Calculated results with some random noise added

crystal; system; method; result
monoclinic HfO2; Sc occupying one Hf site with Lu at a site normally held by Hf as its nearest neighbour; approximate HSE06; neutral-state association energy 0.04 eV
4H-SiC; complex of B occupying one C site and interstitial O at nearest-neighbour separation; approximate HSE06; stabilization energy of the pair in B_C(0) + O_i(+1) → B_C–O_i(+1) 3.45 eV